In2SnSbRh2 (P4/nmm) was studied in ML-r²SCAN, where its bulk modulus equals 106 GPa. Er on Ba's site in BaGa(BO3)F2 (P63/m) was studied in ML-r²SCAN with HSE06 band edges (remark: further charges may be stable; 4f levels left out), where its transition level above valence band (+1/0) equals 5.67 eV. Within ML-r²SCAN+rVV10 with HSE06 band edges, molybdenum dioxide (001) [P42/mnm] on a zinc metasilicate (100) [C2/c] substrate (remark: this method failed a lab check) is found to have an electron barrier of 1.60 eV. Within ML-r²SCAN, ThGeCl6(2-1-19) (R3) is found to have a surface energy of 0.08 J/m2. Within ML-r²SCAN, HfTiIr4Zn2 (P4/mmm) is found to have a bulk modulus of 241 GPa. The (10-1) surface of Sr2InTaO6 (P21/c) (from the bulk band edges) was studied in ML-r²SCAN, where its ionization potential equals 6.71 eV. Within ML-r²SCAN, Ba3La2SnS4(010) (Cm) is found to have a surface energy of 0.54 J/m2. Within ML-r²SCAN+rVV10, 2L-MoCuAs2S6 (remark: this method failed a lab check) is found to have a work of separation of 0.299 J/m².